Estimates for ideal, clean interfaces

ML-r2SCAN+rVV10 predicts that a film of Nb (100) on c-BN (110) (remark: this method failed a lab check: work of separation) has a work of separation W_sep of 2.44 J m⁻².
ML-r2SCAN+rVV10 predicts that Pm-3n Nb3Te(110) on Fm-3m Pt(110) has a work of separation W_sep of 6.26 J m⁻².
ML-r2SCAN+rVV10 predicts that a film of HgI2 (001) on Sr4As2O (001) has a work of separation W_sep of 0.67 J m⁻².
ML-r2SCAN+rVV10 predicts that Pnma MoGe2(001) on Fm-3m Cu(111) has a work of separation W_sep of 2.99 J m⁻².
ML-r2SCAN+rVV10 gives a film of UO3 (100) on InGaAs2 (001) [zincblende (100)] a work of separation W_sep of 0.84 J m⁻².
ML-r2SCAN+rVV10 predicts that a film of Na (110) on V3Sn (111) has a work of separation W_sep of 1.2 J m⁻².
ML-r2SCAN+rVV10 gives a film of AgGaS2 (110) on Cu2HgGeS4 (110) a work of separation W_sep of 0.87 J m⁻².
ML-r2SCAN+rVV10 gives a film of CuAu3 (100) on Mo3Si (100) a work of separation W_sep of 3.64 J m⁻².
ML-r2SCAN+rVV10 predicts that a film of ScAl3 (110) on LaZn (100) has a work of separation W_sep of 2.38 J m⁻².
ML-r2SCAN+rVV10 gives Fd-3m HfMo2(100) on I-42m Cu2CdSiTe4(001) (remark: this method failed a lab check: work of separation) a work of separation W_sep of 2.67 J m⁻².
ML-r2SCAN+rVV10 predicts that Ibam Ti6Ge5(010) on Pm-3m SrHg(100) has a work of separation W_sep of 1.94 J m⁻².
ML-r2SCAN+rVV10 predicts that Pnma PtSi(100) on P63/mmc SrCuAs(10-10) (remark: this method failed a lab check: work of separation) has a work of separation W_sep of 1.69 J m⁻².
ML-r2SCAN+rVV10 predicts that P63/mmc Ti(0001) on P-3m1 PtSe2(0001) has a work of separation W_sep of 2.56 J m⁻².
ML-r2SCAN+rVV10 gives a film of CdSnP2 (110) on CdBr2 (0001) a work of separation W_sep of 0.17 J m⁻².
ML-r2SCAN+rVV10 gives I4/mmm Gd2BiO2(001) on I4/m Ti5Se4(100) a work of separation W_sep of 1.47 J m⁻².
ML-r2SCAN+rVV10 gives a film of NbGe2 (10-10) on In (101) a work of separation W_sep of 1.84 J m⁻².
ML-r2SCAN+rVV10 predicts that a film of MgTe2 (110) on KI (110) has a work of separation W_sep of 0.49 J m⁻².
ML-r2SCAN+rVV10 gives a film of KO (010) on Sm2O2S (0001) a work of separation W_sep of 0.5 J m⁻².
ML-r2SCAN+rVV10 gives a film of FeSe2 (101) on SiSe2 (110) a work of separation W_sep of 0.35 J m⁻².
ML-r2SCAN+rVV10 predicts that a film of InAs (110) on InF3 (10-14) has a work of separation W_sep of 0.99 J m⁻².
ML-r2SCAN+rVV10 predicts that a film of Na2PtO2 (001) on GeSe (100) has a work of separation W_sep of 0.54 J m⁻².
ML-r2SCAN+rVV10 gives a film of PdTe2 (0001) on bcc W (110) a work of separation W_sep of 2.47 J m⁻².
ML-r2SCAN+rVV10 gives a film of LaBi (100) on MgF2 (100) (remark: this method failed a lab check: work of separation) a work of separation W_sep of 0.69 J m⁻².
ML-r2SCAN+rVV10 predicts that a film of Cu2CdGeS4 (010) on ZnCl2 (100) has a work of separation W_sep of 0.68 J m⁻².
ML-r2SCAN+rVV10 gives a film of InVO4 (011) on CdGeAs2 (100) a work of separation W_sep of 1.05 J m⁻².
ML-r2SCAN+rVV10 predicts that Au (111) deposited on CaMoO4 (112) (remark: this method failed a lab check: a work of adhesion's change between two substrates) has a work of separation W_sep of 0.45 J m⁻².
ML-r2SCAN+rVV10 gives Mo (110) deposited on ZrSi2 (001) (remark: this method has passed no lab check, and failed one on pairs that react) a work of separation W_sep of 4.02 J m⁻².
ML-r2SCAN+rVV10 gives a film of TeO2 (101) on BaSe (100) a work of separation W_sep of 0.7 J m⁻².
ML-r2SCAN+rVV10 predicts that Fm-3m Pt(100) on I41md NbP(101) has a work of separation W_sep of 4.74 J m⁻².
ML-r2SCAN+rVV10 predicts that a film of MgAg (100) on Rb2CaH4 (001) (remark: this method failed a lab check: work of separation) has a work of separation W_sep of 0.5 J m⁻².
ML-r2SCAN+rVV10 predicts that a film of PtSi (100) on Ti5Al2C3 (0001) has a work of separation W_sep of 4.39 J m⁻².
ML-r2SCAN+rVV10 predicts that a film of CoAl (110) on CrO2 (110) has a work of separation W_sep of 2.46 J m⁻².